{"formula": "(10-2)-oriented Cu3Zn(P2O7)2 surface", "sg": "P21/c, monoclinic", "xc": "ML-r²SCAN+U", "ionization energy [eV]": 7.47}